Machine-learning estimates for known or invented materials (not simulated directly)

Task: estimate the ML-HSE06 with spin-orbit coupling where it matters, averaged at 300 K, over all directions result for SnGe5Si [P-1].
Answer: average hole effective mass (HSE06) 0.241 m₀

Task: estimate the ML-r²SCAN result for Cs6Ba2Ca4HfF22 [P-3m1].
Answer: effective mass of a hole (m*_h) 20.1 m₀

Q: What does ML-r²SCAN give for KSr(NH2)3 [C2/c]?
A: The effective mass of a hole (m*_h) is 3.03 m₀.

Q: What does ML-r²SCAN give for Cs2MoO2Br4 [Cmc21]?
A: The effective mass of a hole (m*_h) is 3.14 m₀.

Q: What does ML-r²SCAN give for Na3SbO3 [I-43m]?
A: The effective mass of a hole (m*_h) is 9.0 m₀.

Task: estimate the ML-r²SCAN result for Zn2Cu4Si2B2Se11 [P-42m].
Answer: effective mass of a hole (m*_h) 0.80 m₀

Task: estimate the ML-r2SCAN+rVV10 result for LaBiSSe2 [P4/nmm].
Answer: effective mass of a hole (m*_h) 0.320 m₀

Task: estimate the ML-HSE06 with spin-orbit coupling where it matters, averaged at 300 K, over all directions result for Na2CdSnTe2S2 [C2] (carriers: holes).
Answer: average hole effective mass (HSE06) 0.76 m₀

Q: What does ML-r2SCAN+U give for mullite-type PrMn2O5?
A: The effective mass of a hole (m*_h) is 7.3 m₀.

Q: What does ML-r2SCAN+rVV10 give for Cs2SiBr4F2 [I4/mmm]?
A: The effective mass of a hole (m*_h) is 1.71 m₀.

Task: estimate the ML-r2SCAN+U result for Cs2KU2Si4O14 [P2/m].
Answer: effective mass of a hole (m*_h) 28.8 m₀

Task: estimate the ML-r²SCAN result for PuNb2O8 [C2/m].
Answer: effective mass of a hole (m*_h) 5.4 m₀

Task: estimate the ML-r2SCAN+rVV10 result for C12F15NO5 [P21].
Answer: effective mass of a hole (m*_h) 13.9 m₀

Task: estimate the ML-r2SCAN+rVV10 result for C30H30La2N2O16 [P-1].
Answer: effective mass of a hole (m*_h) 15.9 m₀

Q: What does ML-r²SCAN give for BaSrSiO4 [P21/m]?
A: The effective mass of a hole (m*_h) is 3.9 m₀.

Q: What does ML-r2SCAN+rVV10 give for C14H10N2ZnO4S4 [P-1]?
A: The effective mass of a hole (m*_h) is 7.6 m₀.

Q: What does ML-r2SCAN+U give for YSF7 [P21/m]?
A: The effective mass of a hole (m*_h) is 7.6 m₀.

Q: What does ML-r²SCAN give for Cs2SrF4 [Pbam]?
A: The effective mass of a hole (m*_h) is 8.5 m₀.

Q: What does ML-r²SCAN give for Cr2B9P13 [Amm2]?
A: The effective mass of a hole (m*_h) is 0.78 m₀.

Task: estimate the ML-r²SCAN result for CaSb10O10S6 [C2/c].
Answer: effective mass of a hole (m*_h) 3.6 m₀

Q: What does ML-r2SCAN+rVV10 give for Sr4Er3ScAg4Cl24 [P-3]?
A: The effective mass of a hole (m*_h) is 8.5 m₀.

Task: estimate the ML-r²SCAN result for PbY2F8 [C2/m].
Answer: effective mass of a hole (m*_h) 4.8 m₀

Task: estimate the ML-r2SCAN+rVV10 result for Ge9H11Cl2BiO2 [C2/m].
Answer: effective mass of a hole (m*_h) 1.27 m₀

Task: estimate the ML-r2SCAN+rVV10 result for ordered Zn0.2Cd0.8Se [R3m].
Answer: effective mass of a hole (m*_h) 0.85 m₀